Crystal  Symmetry  Functional  Elastic constant C$_{66}$ [GPa]
Cl5Sb4  I4/m  ML-r²SCAN  4.7